These calculated values have been blurred a little, so none is exact.

With exchange and correlation described by approximate HSE06, the Ec − ε(0/1−) for the Al_Si-Hf_Si complex in α-quartz silicon(IV) oxide (P3221) is 5.91 eV.
Turning to Li migration by the vacancy mechanism in BeO (P63mc, wurtzite, on Be's site, paired with a vacancy of Be, charge -3) (remark: The guest and the vacancy have formal charges of one sign, so they may repel, and be kept together only by the definition), the approximate HSE06 E_mig within the (0 0 1) plane amounts to about 1.38 eV.
Within the approximate r²SCAN (Ansatz, on a learned potential's structure, mesh ang: 32) approximation, the segregation energy per defect for a Σ27(552) molybdenum grain boundary with the atom at its large-volume site removed takes the value about 0.1 eV.
The approximate r²SCAN lowest calculated energy vs. the NN pair (charge 0, separation 3.49 Å) for Mg on Ti's site next to a vacancy of O in rutile TiO2 (P42/mnm) (remark: sensitive to the host's soft mode) is 0.4 eV.
We report the approximate HSE06 impurity energy in bulk GaAs relative to bulk germanium for Na in an interfacial interstitial site of the GaAs/Ge(110) heterostructure (1.46×10¹⁴ cm⁻²) as about 0.0 eV.
The short answer is that the approximate HSE06 highest saddle-point energy for solute jumps for diffusion of gallium-site indium via gallium vacancies in β-gallia (triply negative) (remark: The r2SCAN search in the smaller supercell gave a path whose top lies 0.4 eV above this path's highest saddle in that same cell) is about 2.02 eV.
If approximate r²SCAN is used for the H_i-H_i complex in θ-aluminium oxide, the resulting metastable ε(1−/2−) − Ev is 3.23 eV.
The approximate r²SCAN data give the Em (3D) for diffusion of titanium-site indium via titanium vacancies in titanium(III) nitride as 3.3 eV.
[approximate PBE0] The ε(2+/0) − Ev for the Ge_Y-Si_Y complex in cubic yttrium(III) oxide is 3.60 eV.
The short answer is that the approximate dielectric-dependent hybrid + SOC valence band discontinuity ΔEv (positive if higher in PbHf0.75Ge0.25O3) for the interface of PbHf0.75Ge0.25O3 with strontium zirconate (substrate: SrZrO3(001)) is 1.40 eV.
Within approximate r²SCAN, the interface segregation energy E_seg with respect to bulk Si for Sn in place of Ge or Si at the interface of Si0.5Ge0.5 on Si(111) (0.65×10¹⁴ per cm²) (remark: the alloy is an ordered stand-in) comes to -0.1 eV.
Within the approximate HSE06 approximation, the transfer energy from bulk Si to bulk Ge for interstitial copper at the interface of germanium grown on (111)-oriented silicon (1.95×10¹⁴ cm⁻²) (remark: another sort of site lies lower) takes the value 0.5 eV.
Note on W alloyed with Pd (T = 400 K): segregation energy at the most favorable site with approximate r²SCAN is -1.70 eV.
The value we adopt for the approximate r²SCAN (Ansatz, unrelaxed) segregation energy relative to the bulk of arsenic replacing silicon at site 2, surrounded by 1 Ti, 2 Ge and 2 Si, in an amorphous Ti0.50(Si,Ge)0.50 film contacting Si0.5Ge0.5 (sample 15) is -0.8 eV.
According to approximate r²SCAN+rVV10 with HSE06 band edges, the valence band discontinuity ΔEv (positive if higher in HfS3) for monoclinic hafnium trisulfide (001) on top of tetragonal InGaSb2(112) [zincblende (110)] equals about -2.9 eV.
